## Rh3Mo on amorphous Al2O3
ML-r2SCAN meta-GGA results
remark: a learned potential made the glass
unrelaxed work of separation: 1.53 J/m²